{"compound": "W3BZn4", "space_group": "R-3m, no. 166", "method": "ML-DFT-r2SCAN", "localised surface plasmon Q factor (−ε1/ε2) for 633 nm light": 0.02}
{"compound": "MnCo2CuInSi", "space_group": "Pmmn", "method": "ML-DFT-r2SCAN", "localised surface plasmon Q factor (−ε1/ε2) for 633 nm light": 0.05}
{"compound": "Sr4Ni", "space_group": "I4/mmm", "method": "ML-r²SCAN+rVV10", "localised surface plasmon Q factor (−ε1/ε2) for 633 nm light": 0.93}
{"compound": "Ca2Sc2ZnSn7", "space_group": "P4mm", "method": "ML-DFT-r2SCAN", "localised surface plasmon Q factor (−ε1/ε2) for 633 nm light": 0.33}
{"compound": "Ga4Bi10Rh5Au4", "space_group": "Pm, no. 6", "method": "ML-DFT-r2SCAN", "localised surface plasmon Q factor (−ε1/ε2) for 633 nm light": 0.09}
{"compound": "NbAsC2", "space_group": "R-3m, no. 166", "method": "ML-r²SCAN+rVV10", "localised surface plasmon Q factor (−ε1/ε2) for 633 nm light": 0.09}
{"compound": "Pt8Zn2Ge", "space_group": "C2/m", "method": "ML-DFT-r2SCAN", "localised surface plasmon Q factor (−ε1/ε2) for 633 nm light": 0.26}
{"compound": "TeAu9Zn3", "space_group": "C2/m", "method": "ML-DFT-r2SCAN", "localised surface plasmon Q factor (−ε1/ε2) for 633 nm light": 0.87}
{"compound": "Sc14Al32PPd17", "space_group": "P3, no. 143", "method": "ML-DFT-r2SCAN", "localised surface plasmon Q factor (−ε1/ε2) for 633 nm light": 0.09}
{"compound": "CuAg4In", "space_group": "P4/mmm", "method": "ML-DFT-r2SCAN", "localised surface plasmon Q factor (−ε1/ε2) for 633 nm light": 1.81}
{"compound": "Ca7N8", "space_group": "P-1, no. 2", "method": "ML-DFT-r2SCAN", "localised surface plasmon Q factor (−ε1/ε2) for 633 nm light": 0.27}
{"compound": "HfNb2Co", "space_group": "P42/mmc", "method": "ML-DFT-r2SCAN", "localised surface plasmon Q factor (−ε1/ε2) for 633 nm light": 0.20}
{"compound": "NdPd6Au5", "space_group": "Immm, no. 71", "method": "ML-DFT-r2SCAN", "localised surface plasmon Q factor (−ε1/ε2) for 633 nm light": 0.15}
{"compound": "Cu8Bi2As", "space_group": "Immm, no. 71", "method": "ML-DFT-r2SCAN", "localised surface plasmon Q factor (−ε1/ε2) for 633 nm light": 0.16}
{"compound": "PaAs2", "space_group": "P4/nmm, no. 129", "method": "ML-r²SCAN+rVV10", "localised surface plasmon Q factor (−ε1/ε2) for 633 nm light": 0.00}
{"compound": "BaAgAu2Ga2", "space_group": "P-3m1, no. 164", "method": "ML-DFT-r2SCAN", "localised surface plasmon Q factor (−ε1/ε2) for 633 nm light": 0.25}
{"compound": "Sc4MnCu4Pd3Au4", "space_group": "F-43m, no. 216", "method": "ML-DFT-r2SCAN", "localised surface plasmon Q factor (−ε1/ε2) for 633 nm light": 0.48}
{"compound": "LaYCu2", "space_group": "Amm2, no. 38", "method": "ML-DFT-r2SCAN", "localised surface plasmon Q factor (−ε1/ε2) for 633 nm light": 0.66}
{"compound": "Ca2Zn3Cu16Sn7Pd4", "space_group": "Cmmm, no. 65", "method": "ML-DFT-r2SCAN", "localised surface plasmon Q factor (−ε1/ε2) for 633 nm light": 0.59}
{"compound": "Ir2RhIn", "space_group": "P4/mmm, no. 123", "method": "ML-DFT-r2SCAN", "localised surface plasmon Q factor (−ε1/ε2) for 633 nm light": 0.34}
{"compound": "Ca2NiCu", "space_group": "P21/m", "method": "ML-DFT-r2SCAN", "localised surface plasmon Q factor (−ε1/ε2) for 633 nm light": 0.30}
{"compound": "CaLa2Mg9", "space_group": "P3", "method": "ML-DFT-r2SCAN", "localised surface plasmon Q factor (−ε1/ε2) for 633 nm light": 0.88}
{"compound": "GeCu4Pt8", "space_group": "I4/mmm", "method": "ML-DFT-r2SCAN", "localised surface plasmon Q factor (−ε1/ε2) for 633 nm light": 0.47}
{"compound": "SrPtGa2Ge", "space_group": "Imm2", "method": "ML-DFT-r2SCAN", "localised surface plasmon Q factor (−ε1/ε2) for 633 nm light": 0.02}